{"formula": "SiO2-SrO-P2O5 glass (36.4 mol% SrO and 13.6 mol% P2O5, balance SiO2)", "xc": "ML-r2SCAN+rVV10", "remark": "a learned potential made the glass", "energy of formation [eV atom⁻¹]": -3.0}